Machine-learning estimates, not calculations

At the ML-predicted HSE06 level, the P_Zr–Na_Zr complex in monoclinic ZrO2 in No. 14 (remark: shallow levels aren't counted) shows a (-2/-4) CTL below the CBM of 0.51 eV.

According to estimated HSE06, the V_N–Mn_Al complex in wurtzite AlN (remark: shallow levels aren't counted) has a (+3/+2) CTL below the CBM of 5.11 eV.

According to surrogate HSE06, As on Hf's site next to La on Hf's site in monoclinic HfO2 in P21/c (remark: shallow levels aren't counted) has a (-2/-4) CTL below the CBM of 0.66 eV.

According to ML-estimated HSE06, the Cu_i–V_Si complex in low quartz (SiO2) (remark: shallow levels aren't counted) has a (0/-1) CTL below the CBM of 4.34 eV.

At the estimated HSE06 level, the Re_Al–Br_O complex in rhombohedral LaAlO3 (remark: shallow levels aren't counted) shows a (+5/+4) CTL below the CBM of 3.52 eV.

At the estimated HSE06 level, the Mg_Si–Ga_N complex in β-Si3N4 in No. 176 (remark: shallow levels aren't counted) shows a (+3/+2) CTL below the CBM of 5.27 eV.

According to ML-estimated HSE06, interstitial C next to interstitial Si in diamond cubic Si in Fd-3m (remark: shallow levels aren't counted) has a donor ionization energy (+1/0) of 0.57 eV.